Output of a DFT surrogate (not simulated directly):

Formula & Symmetry & Case & Functional & Remark & (+/0) thermodynamic transition level above the valence band edge [eV] \\
\hline
Mg3HgSe4 & P-43m & iridium substituting for magnesium & ML-r²SCAN+rVV10 with HSE06 band edges & further charges may be stable & 1.22 \\